A fitted model's guesses for real and hypothetical materials (not simulated directly).

With ML-r2SCAN, we obtain for Nb2Tc (space group I4/mmm) a sound velocity v_T (shear mode) of 3.24 km/s.
Calculations on BePbIn2O6 (space group R3) with ML-r2SCAN yield an electron density-of-states effective mass of 0.27 m_0.